According to ML-r2SCAN with HSE06's shift, amorphous Te62Se33Sb5 (remark: a learned potential made the glass; this method failed a lab check) has a predicted optical band gap Eg from the Tauc plot of 0.58 eV.
At the ML-r2SCAN level, tetragonal Pd2PrSi2(103) [I4/mmm] shows a WF of 3.90 eV.
According to ML-r2SCAN+rVV10, triclinic C20H11FN2O2 [P-1] has a predicted electronic band gap of 1.99 eV.
At the ML-r2SCAN+rVV10 with HSE06 band edges level, Al on Sb's site in InAl4BiSb4 [P3m1] (in the growth that favours it most) (remark: further charges may be stable) shows an E_form (EF at midgap) of 1.16 eV.
At the ML-r2SCAN level, orthorhombic Al2CuGaSr [Cmmm] shows a shear modulus of 47.2 GPa.
At the ML-r2SCAN+rVV10 level, Si3Ge (112) (P-4m2) [diamond structure (110)]/CaO (100) (Fm-3m) (remark: this method failed a lab check) shows a work of separation of 1.02 J/m^2.
At the ML-r2SCAN level, tetragonal Au4La4N3 [P4/mmm] shows a shear modulus of 32.3 GPa.
According to ML-r2SCAN, orthorhombic Cu3MgS3Tl [Pbcn] has an electronic part of the relative permittivity at the r²SCAN level of 8.3.
At the ML-r2SCAN+rVV10 level, amorphous Si0.81N0.15H0.04 (2.479 g/cm3) (remark: a learned potential made the glass) shows an elastic modulus of 130 GPa.
According to ML-HSE06, rhombohedral Al10C3N6 [R3m] has a predicted electronic band gap of 1.22 eV.
According to ML-r2SCAN, Sc3Ta3Pd2 [Pmmm] has an intraband plasma frequency of 3.66 eV.
At the ML-r2SCAN+U level, CuSiO3 [Amm2] shows a predicted electronic band gap of 2.48 eV.